Machine-learning estimates, not calculations

We ran ML-r2SCAN+rVV10 on the antifluorite Li2O(111)/orthorhombic BiInO3(010) interface and found that its ideal work of separation (W_sep) is 0.68 J/m^2.

When the orthorhombic Cu2GeTe3(010)/rhombohedral CaCN2(01-12) interface is calculated with ML-r2SCAN+rVV10 (remark: this method failed a lab check: work of separation), the ideal work of separation (W_sep) is 0.34 J/m^2.

We ran ML-r2SCAN+rVV10 on the monoclinic TaON(100)/orthorhombic GeAsSe(001) interface and found that its ideal work of separation (W_sep) is 0.33 J/m^2.

When the orthorhombic Co2Si(101)/SiO2(110) (I-42d) interface is calculated with ML-r2SCAN+rVV10 (remark: this method failed a lab check: work of separation), the ideal work of separation (W_sep) is 1.86 J/m^2.

When the hexagonal ZrNi3(0001)/fcc Au(111) interface is calculated with ML-r2SCAN+rVV10, the ideal work of separation (W_sep) is 3.31 J/m^2.

We ran ML-r2SCAN+rVV10 on the fcc Ni(111)/rhombohedral Bi2Te2Se(0001) interface (remark: this method failed a lab check: work of separation) and found that its ideal work of separation (W_sep) is 1.46 J/m^2.

When I4/mmm Sr4P2O(001) on R-3c GaF3(10-14) is calculated with ML-r2SCAN+rVV10, the ideal work of separation (W_sep) is 1.44 J/m^2.

We ran ML-r2SCAN+rVV10 on the cubic LaRh2(111)/L12 NbRh3(111) interface and found that its ideal work of separation (W_sep) is 3.52 J/m^2.

We ran ML-r2SCAN+rVV10 on the orthorhombic NdGaO3(001)/cubic TiPtSn(110) interface and found that its ideal work of separation (W_sep) is 2.05 J/m^2.

We ran ML-r2SCAN+rVV10 on the cubic Ir(100)/B2 YAg(100) interface and found that its ideal work of separation (W_sep) is 5.11 J/m^2.

We ran ML-r2SCAN+rVV10 on the orthorhombic ZnSiN2(010)/orthorhombic K2S3(010) interface and found that its ideal work of separation (W_sep) is 0.95 J/m^2.

When the tetragonal MoO2(100)/monoclinic TaSb2(001) interface is calculated with ML-r2SCAN+rVV10, the ideal work of separation (W_sep) is 2.5 J/m^2.

When the cubic TiCoSb(110)/cubic RbH(110) interface is calculated with ML-r2SCAN+rVV10, the ideal work of separation (W_sep) is 1.39 J/m^2.

We ran ML-r2SCAN+rVV10 on the tetragonal W2B(001)/bcc Mo(111) interface and found that its ideal work of separation (W_sep) is 5.47 J/m^2.

When the tetragonal TiH2(112)/cubic PdCu3(110) interface is calculated with ML-r2SCAN+rVV10, the ideal work of separation (W_sep) is 2.68 J/m^2.

When N-terminated Ti3AlN(111) (antiperovskite structure) with a W(110) overlayer is calculated with ML-r2SCAN+rVV10 (remark: this method has passed no lab check, and failed one on pairs that react), the separation work is 4.79 J/m^2.

When the β-W(100)/ε-Cu15Si4(100) interface is calculated with ML-r2SCAN+rVV10, the ideal work of separation (W_sep) is 4.39 J/m^2.

When the monoclinic Nb6C5(11-1)/hexagonal NbN(10-11) interface is calculated with ML-r2SCAN+rVV10, the ideal work of separation (W_sep) is 3.29 J/m^2.

We ran ML-r2SCAN+rVV10 on the cubic GeTe(100)/rhombohedral KLaS2(10-11) interface and found that its ideal work of separation (W_sep) is 0.48 J/m^2.

We ran ML-r2SCAN+rVV10 on the L12 Ni3Si(111)/hexagonal AuSn(10-10) interface and found that its ideal work of separation (W_sep) is 2.14 J/m^2.

When V-terminated V3Si(111) (A15 structure) with a Sc(0001) overlayer is calculated with ML-r2SCAN+rVV10 (remark: this method has passed no lab check, and failed one on pairs that react), the separation work is 3.63 J/m^2.

We ran ML-r2SCAN+rVV10 on the cubic PbS(100)/hexagonal YCuO2(11-20) interface and found that its ideal work of separation (W_sep) is 1.02 J/m^2.

When Fd-3m HfMo2(110) on Fd-3m Ca2Nb2O7(110) is calculated with ML-r2SCAN+rVV10 (remark: this method failed a lab check: work of separation), the ideal work of separation (W_sep) is 2.11 J/m^2.

When the cubic Nb3Al2C(100)/cubic MgTe2(100) interface is calculated with ML-r2SCAN+rVV10 (remark: this method failed a lab check: work of separation), the ideal work of separation (W_sep) is 1.97 J/m^2.

We ran ML-r2SCAN+rVV10 on GaPO4(01−12) (berlinite structure) with a Tl(0001) overlayer (remark: this method failed a lab check: a work of adhesion's change between two substrates) and found that its separation work is 0.34 J/m^2.

When the rhombohedral YI3(0001)/trigonal ZrSe2(0001) interface is calculated with ML-r2SCAN+rVV10, the ideal work of separation (W_sep) is 0.2 J/m^2.

When P-62m Pd2Si(10-10) on Cmcm VB(111) is calculated with ML-r2SCAN+rVV10, the ideal work of separation (W_sep) is 3.5 J/m^2.

We ran ML-r2SCAN+rVV10 on the cubic ScPt(110)/fcc Al(100) interface and found that its ideal work of separation (W_sep) is 2.89 J/m^2.

We ran ML-r2SCAN+rVV10 on the marcasite-type NiSb2(010)/pyroxene-type BiGaO3(001) interface (remark: this method failed a lab check: work of separation) and found that its ideal work of separation (W_sep) is 0.64 J/m^2.

When the cubic GaP(100)/cubic AlAs(110) interface is calculated with ML-r2SCAN+rVV10, the ideal work of separation (W_sep) is 1.08 J/m^2.

We ran ML-r2SCAN+rVV10 on the AuCu3-type TmIn3(100)/rock-salt TbTe(100) interface and found that its ideal work of separation (W_sep) is 1.48 J/m^2.

We ran ML-r2SCAN+rVV10 on the cubic TiIr3(100)/tetragonal ZrAl3(001) interface and found that its ideal work of separation (W_sep) is 6.91 J/m^2.